Predictions of a model fitted to DFT for possibly hypothetical materials (not first-principles results):

| formula | space group | case | method | remark | result |
|---|---|---|---|---|---|
| DyNbHgC | P-3m1 | (0001) surface | ML-r2SCAN | - | surface formation energy 1.16 J/m2 |
| monoclinic InV4Ba2TeO12 | Cc, #9 | - | ML-r2SCAN+U and HSE06 | - | total (electronic + ionic) dielectric constant 13.4 |
| hexagonal Ga2Sc2MgO7 | P63mc, #186 | temperature: 300 | ML-r2SCAN+D4 | - | average LTC at room temperature excluding isotope scattering, from r2SCAN Boltzmann transport calculations 17.0 W m-1 K-1 |
| a-Si44C20N16H20 (at.%, 2.212 g/cc) | - | - | ML-r2SCAN | a learned potential made the glass | low-frequency dielectric constant 8.3 |
| a-(In2O3)0.29(Ga2O3)0.237(GeO2)0.29(SiO2)0.183 | - | - | ML-r2SCAN | a learned potential made the glass | low-frequency dielectric constant 11.4 |
| monoclinic BeLiKH4 | P21/m, #11 | - | ML-r2SCAN | - | effective mass of holes 2.01 mₑ |
| amorphous Si59Ti25Ge9B7 oxide | - | - | ML-r2SCAN+rVV10 | a learned potential made the glass | Young's modulus of elasticity 58 GPa |
| NbGa3 (101) contact to Al5C3N (0001) | - | - | ML-r2SCAN+rVV10 with HSE06 band edges | this method failed a lab check | barrier height ΦBn 0.73 eV |